# Predictions of a model fitted to DFT (not calculations)

We ran ML-r2SCAN on the (110) K2ZnGe2O6 surface in C222_1, #20 (from the bulk band edges) and found that its ionization energy is 6.1 eV. When the (110) Nb2Pt3S8 surface in Pbam, #55 (from the bulk band edges) is calculated with ML-HSE06, the ionization energy is 5.9 eV. We ran ML-HSE06 on the (101) Cs2TiF6 surface in P4_2/mnm, #136 (from the bulk band edges) and found that its ionization energy is 9.0 eV. When the (011) surface of LiIO3 in P212121 (from the bulk band edges) is calculated with ML-r2SCAN+rVV10, the ionization energy is 7.1 eV. When the (102) Na6WNiAs4 surface in I222, #23 (from the bulk band edges) is calculated with ML-r2SCAN+rVV10, the ionization energy is 3.0 eV. We ran ML-HSE06 on the (010) Bi2Ti2O7 surface in Cmc2_1, #36 (from the bulk band edges) and found that its ionization energy is 7.4 eV. When the (111) C9H16N2O7S surface in P2_1, #4 (from the bulk band edges) is calculated with ML-r2SCAN, the ionization energy is 6.4 eV. When the (010) AlCrO4F surface in P2_12_12_1, #19 (from the bulk band edges) is calculated with ML-HSE06, the ionization energy is 10.4 eV.